At the ML-r2SCAN level, amorphous Nb-Si-O (cation ratio Nb:Si = 76:24) (remark: a learned potential made the glass) shows a static relative permittivity εr of 15.9.
At the ML-r2SCAN level, amorphous Se-Ge-Te-Sb (30 at.% Ge, 21 at.% Te and 18 at.% Sb, balance Se) (remark: a learned potential made the glass) shows a static relative permittivity εr of 28.0.